Rough figures, taken from calculations and perturbed at random.

For the GaAs1−xPx (x = 0.0625)–InxAl1−xP (x = 0.25) heterointerface, (001) orientation, at the in-plane lattice constant of GaAs, the barrier height for electrons going from the first layer to the second layer expected from approximate HSE06+SOC is about -0.10 eV.
System: gold-vacancy-assisted migration of gold-site platinum in Au (Fm-3m, fcc); functional: approximate r²SCAN; diffusion activation energy: 0.99 eV.
As for Sn migration by the vacancy mechanism in Al (Fm-3m, fcc, on Al's site, paired with a vacancy of Al), the vacancy formation energy E_f with approximate r²SCAN comes out at 1.17 eV.
The entry for a vertical GaSe/MoxW1−xS2 (x = 0.25) heterostructure of monolayers records the approximate r2SCAN+rVV10 with HSE06 band edges barrier height for electrons going from the bottom layer to the top layer as 0.19 eV.
Method: approximate HSE06+SOC; property: bulk-to-site segregation energy; structure: P substituting for Si in atomic plane 5 of the interface between amorphous Ti0.33(Si,Ge)0.67 and Si0.5Ge0.5 (site 1, coordinated by 2 Ge and 2 Si, sample 2); value: about -0.8 eV.
For the ΔSBH for electrons of silicon contacted by amorphous Ti0.50Si0.50 (sample 17) with As in place of Si at site 1 of plane 5 (4 neighboring Si atoms), approximate r2SCAN (Ansatz, on VASP's structure) yields about -0.99 eV.
